Estimated by a model fitted to DFT

## HfO2 [Pca21], S occupying one O site adjacent to Si on the Hf sublattice
ML-predicted HSE06 results
remark: shallow levels aren't counted
energy of the 0/-2 transition below the conduction band bottom: 0.68 eV